crystal  space group  theory  calculated density [g cm⁻³]
Y8C3O  R-3m  ML-r2SCAN+rVV10  4.84
RhNi2Sc  Amm2  ML-r2SCAN  8.17